Learned estimates of DFT results (not simulated directly).

Calculations on C2/m Y2Si2O7(110) on P4/mbm Mo3B2(100) with ML-r2SCAN+rVV10 yield a shortest nearest-neighbor distance across the interface of 2.02 Å.
With ML-r2SCAN, we obtain for Y14ZnIn (P4/mmm) (remark: probably metallic, and in good metals electrons carry most of the heat) a minimum lattice contribution to the thermal conductivity of 0.481 W/m-K.
Calculations on Zn2Co9Cu4Ni3 (P63mc) with ML-r2SCAN yield a spin polarization of the current of 76 %.
With ML-r2SCAN, we obtain for Ba4SbSn3 (Pmm2) an elastic stiffness constant C13 of 16 GPa.